1. Zr (P6₃/mmc), isolated Pt solute atom: ML-DFT (r2SCAN) enthalpy of solution from the pure element -1.28 eV
2. amorphous Ta42Al31Si27 oxide: ML-r2SCAN+rVV10 (remark: a learned potential made the glass) per-atom formation energy -3.03 eV per atom
3. solid solution of cadmium in palladium at a temperature of 600 K: ML-DFT (r2SCAN) intergranular segregation free energy -0.15 eV
4. cesium praseodymium zinc telluride (CsPrZnTe₃) (Cmcm), (131) slab, from the bulk band edges: ML-DFT (r2SCAN) (remark: 4f levels left out) E_vac − E_VBM 4.72 eV
5. amorphous Br76Y24 oxide: ML-r2SCAN+rVV10 (remark: a learned potential made the glass) Young's modulus of elasticity 41.0 GPa
6. strontium gadolinium aluminum oxide (Sr₆Gd₁₂Al₁₂O₄₁) (Cm): ML-hybrid DFT (HSE06) predicted band gap 2.22 eV
7. Sc-Ni-Sn compound Sc₃NiSn₂ (Pnma), (100) slab: ML-r2SCAN+rVV10 work function 3.87 eV
8. indium phosphide (InP) (F4̄3m), point defect Ni_In: ML-hybrid DFT (HSE06) (remark: further charges may be stable) acceptor ionization energy (0/-1) 0.36 eV